{"compound": "orthorhombic U3RhN4", "space_group": "Immm, No. 71", "system": "one rhodium and one uranium atom with their lattice sites swapped, charge: 0", "method": "ML-r²SCAN", "formation energy of a pair of neighbouring anti-site defects [eV]": 3.78}
{"compound": "monoclinic V6Ca5", "space_group": "P21/m, No. 11", "system": "one vanadium and one calcium atom with their lattice sites swapped, charge: 0", "method": "ML-r²SCAN", "formation energy of a pair of neighbouring anti-site defects [eV]": 2.00}
{"compound": "orthorhombic Sb4Se3Te3", "space_group": "Pmc21, No. 26", "system": "one tellurium and one selenium atom with their lattice sites swapped, charge: 0", "method": "ML-r2SCAN+rVV10", "formation energy of a pair of neighbouring anti-site defects [eV]": 0.03}
{"compound": "GePt", "space_group": "F-43m", "system": "Ge and Pt on each other's sites, charge: 0", "method": "ML-r²SCAN", "formation energy of a pair of neighbouring anti-site defects [eV]": 1.60}
{"compound": "rhombohedral Rb4NdDy3Te8", "space_group": "R-3m, No. 166", "system": "one dysprosium and one neodymium atom with their lattice sites swapped, charge: 0", "method": "ML-r2SCAN+rVV10", "formation energy of a pair of neighbouring anti-site defects [eV]": -0.07}
{"compound": "triclinic C2H7GdO8S", "space_group": "P-1, No. 2", "system": "one gadolinium and one carbon atom with their lattice sites swapped, charge: 0", "method": "ML-r²SCAN", "formation energy of a pair of neighbouring anti-site defects [eV]": 4.67}
{"compound": "tetragonal MoFeNiRh", "space_group": "I-4m2, No. 119", "system": "one rhodium and one molybdenum atom with their lattice sites swapped, charge: 0", "method": "ML-r²SCAN", "formation energy of a pair of neighbouring anti-site defects [eV]": 0.43}
{"compound": "rhombohedral Nb3Fe8Pt", "space_group": "R3m, No. 160", "system": "one niobium and one platinum atom with their lattice sites swapped, charge: 0", "method": "ML-r²SCAN", "formation energy of a pair of neighbouring anti-site defects [eV]": 0.25}
{"compound": "tetragonal VGaSb", "space_group": "P4/nmm, No. 129", "system": "one antimony and one gallium atom with their lattice sites swapped, charge: 0", "method": "ML-r²SCAN", "formation energy of a pair of neighbouring anti-site defects [eV]": 0.86}
{"compound": "TmCoSi", "space_group": "P4/nmm", "system": "Co and Tm on each other's sites, charge: 0", "method": "ML-r²SCAN", "formation energy of a pair of neighbouring anti-site defects [eV]": 4.94}
{"compound": "inverse perovskite Ti3AlN", "system": "one aluminum and one titanium atom with their lattice sites swapped, charge: 0", "method": "ML-r²SCAN", "formation energy of a pair of neighbouring anti-site defects [eV]": 1.60}
{"compound": "cubic VCo10B3", "space_group": "Fm-3m, No. 225", "system": "one cobalt and one vanadium atom with their lattice sites swapped, charge: 0", "method": "ML-r²SCAN", "formation energy of a pair of neighbouring anti-site defects [eV]": 0.20}
{"compound": "Sb3AsIr8", "space_group": "Pma2", "system": "As and Ir on each other's sites, charge: 0", "method": "ML-r²SCAN", "formation energy of a pair of neighbouring anti-site defects [eV]": 1.84}
{"compound": "β-Mn-type Mo3Al2C", "system": "one aluminum and one molybdenum atom with their lattice sites swapped, charge: 0", "method": "ML-r²SCAN", "formation energy of a pair of neighbouring anti-site defects [eV]": 1.19}
{"compound": "orthorhombic inverse perovskite Sr3SiO", "system": "one strontium and one silicon atom with their lattice sites swapped, charge: 0", "method": "ML-r²SCAN", "formation energy of a pair of neighbouring anti-site defects [eV]": 7.26}
{"compound": "Sc17TiIr6O36", "space_group": "P1", "system": "Ir and Ti on each other's sites, charge: 0", "method": "ML-r²SCAN", "formation energy of a pair of neighbouring anti-site defects [eV]": 0.46}
{"compound": "Pd2MnAg", "space_group": "Fm-3m", "system": "Ag and Mn on each other's sites, charge: 0", "method": "ML-r²SCAN", "formation energy of a pair of neighbouring anti-site defects [eV]": 0.01}
{"compound": "InGa3N4", "space_group": "Cm", "system": "Ga and In on each other's sites, charge: 0", "method": "ML-r²SCAN", "formation energy of a pair of neighbouring anti-site defects [eV]": -0.53}
{"compound": "monoclinic CoNiSb4", "space_group": "P2/m, No. 10", "system": "one cobalt and one antimony atom with their lattice sites swapped, charge: 0", "method": "ML-r²SCAN", "formation energy of a pair of neighbouring anti-site defects [eV]": 3.45}
{"compound": "Sr3ZnO", "space_group": "Pnma", "system": "Zn and Sr on each other's sites, charge: 0", "method": "ML-r2SCAN+rVV10", "formation energy of a pair of neighbouring anti-site defects [eV]": 2.98}
{"compound": "trigonal AcMgAgP2", "space_group": "P3m1, No. 156", "system": "one phosphorus and one silver atom with their lattice sites swapped, charge: 0", "method": "ML-r2SCAN+rVV10", "formation energy of a pair of neighbouring anti-site defects [eV]": 2.90}
{"compound": "In2AlAs3", "space_group": "I-4m2", "system": "Al and In on each other's sites, charge: 0", "method": "ML-r2SCAN+rVV10", "formation energy of a pair of neighbouring anti-site defects [eV]": -0.07}
{"compound": "rhombohedral Mn2Ni3P", "space_group": "R-3m, No. 166", "system": "one phosphorus and one nickel atom with their lattice sites swapped, charge: 0", "method": "ML-r²SCAN", "formation energy of a pair of neighbouring anti-site defects [eV]": 1.99}
{"compound": "BeMo2O4", "space_group": "Pnma", "system": "Mo and Be on each other's sites, charge: 0", "method": "ML-r²SCAN", "formation energy of a pair of neighbouring anti-site defects [eV]": 3.10}
{"compound": "orthorhombic SrDyAl3O7", "space_group": "Cmm2, No. 35", "system": "one dysprosium and one strontium atom with their lattice sites swapped, charge: 0", "method": "ML-r²SCAN", "formation energy of a pair of neighbouring anti-site defects [eV]": 1.13}
{"compound": "cubic UMnCo4", "space_group": "F-43m, No. 216", "system": "one uranium and one cobalt atom with their lattice sites swapped, charge: 0", "method": "ML-r²SCAN", "formation energy of a pair of neighbouring anti-site defects [eV]": 1.38}
{"compound": "triclinic H34C27SeN4O12", "space_group": "P1, No. 1", "system": "one carbon and one hydrogen atom with their lattice sites swapped, charge: 0", "method": "ML-r²SCAN", "formation energy of a pair of neighbouring anti-site defects [eV]": 0.62}
{"compound": "rhombohedral Ni2Rh2O5", "space_group": "R-3m, No. 166", "system": "one rhodium and one oxygen atom with their lattice sites swapped, charge: 0", "method": "ML-r2SCAN+U", "formation energy of a pair of neighbouring anti-site defects [eV]": 6.05}
{"compound": "rhombohedral MnNi4O8", "space_group": "R-3m, No. 166", "system": "one manganese and one nickel atom with their lattice sites swapped, charge: 0", "method": "ML-r2SCAN+U", "formation energy of a pair of neighbouring anti-site defects [eV]": 0.18}
{"compound": "rhombohedral Ca2Hf8Al11Pd6", "space_group": "R-3, No. 148", "system": "one aluminum and one palladium atom with their lattice sites swapped, charge: 0", "method": "ML-r²SCAN", "formation energy of a pair of neighbouring anti-site defects [eV]": 0.80}
{"compound": "orthorhombic Mg2ZnS3", "space_group": "Fdd2, No. 43", "system": "one zinc and one magnesium atom with their lattice sites swapped, charge: 0", "method": "ML-r²SCAN", "formation energy of a pair of neighbouring anti-site defects [eV]": -0.01}
{"compound": "orthorhombic MgNiHg4", "space_group": "Cmmm, No. 65", "system": "one magnesium and one mercury atom with their lattice sites swapped, charge: 0", "method": "ML-r²SCAN", "formation energy of a pair of neighbouring anti-site defects [eV]": 0.14}